a Bi$_2$MgZrO$_6$(0001) slab (space group R3, #146) was studied in ML-r²SCAN+rVV10, where its ionization energy equals 4.97 eV.

a EuW$_3$Mo(001) slab (space group P4/nmm, #129) was studied in ML-r2SCAN, where its work function equals 2.44 eV.

Within ML-HSE06, Tl$_2$Mn$_3$S$_6$ (space group C2/m, #12) is found to have an estimated band gap of 0.00 eV.

Pd(001) in contact with C(001) (diamond structure) was studied in ML-r²SCAN+rVV10 with HSE06 band edges, where its electron barrier equals 4.46 eV.

GeSbSe (space group P222$_1$, #17) was studied in ML-r2SCAN, where its static dielectric constant equals 13.6.

bilayer MnTeS4 was studied in ML-r²SCAN+rVV10 (remark: this method failed a lab check), where its work of separation equals 0.316 J/m².

the rhombohedral GeTe(11$\bar{2}$0)/hexagonal MnTe(10$\bar{1}$0) heterointerface was studied in ML-r²SCAN+rVV10 with HSE06 band edges, where its valence offset (film less substrate) equals 0.36 eV.

the monolayer TiS$_3$/In(101) interface was studied in ML-r²SCAN+rVV10 with HSE06 band edges (remark: this method failed a lab check), where its electron barrier equals 0.18 eV.

the a-CaO/InGaSb$_2$ interface was studied in ML-r²SCAN with hybrid band edges (remark: a learned potential made the glass; this method failed a lab check), where its electron barrier equals 2.28 eV.

Within ML-r²SCAN with HSE06's shift, SiAlBON glass (23.1 at.% Si, 16.1 at.% Al, 2.1 at.% B, 29.4 at.% O and 29.4 at.% N) (remark: a learned potential made the glass; this method failed a lab check) is found to have an estimated Tauc gap of 5.08 eV.

O vacancy (V$_{\mathrm{O}}$) diffusion in iron(II) tantalate (FeTa$_2$O$_6$) (space group Pbcn, #60) (ion charge: -2, path: the easiest) was studied in ML-r²SCAN+U on a learned potential's paths, where its migration barrier equals 1.21 eV.

aluminum germanium yttrium oxide glass (Al$_{0.67}$Ge$_{0.24}$Y$_{0.09}$O$_{1.62}$) was studied in ML-r2SCAN (remark: a learned potential made the glass), where its formation energy equals -2.91 eV/atom.

The (111) surface of KLiThS3 (space group Cmcm) (from the bulk band edges) was studied in ML-r²SCAN+rVV10, where its ionization energy equals 5.51 eV.

CrB-type NiB(110) on a cubic Y$_2$Ti$_2$O$_7$(110) substrate was studied in ML-r²SCAN+rVV10 with HSE06 band edges (remark: this method failed a lab check), where its electron barrier equals 0.85 eV.

Within ML-r²SCAN+rVV10 with HSE06 band edges, P replacing Te (PTe) in magnesium ditelluride (MgTe$_2$) (space group Pa$\bar{3}$, #205) (remark: further charges may be stable) is found to have a transition level above valence band (0/-1) of 0.22 eV.

La$_2$YCo$_2$Mg$_7$ (space group R$\bar{3}$m, #166) was studied in ML-r2SCAN, where its formation energy equals -0.02 eV/atom.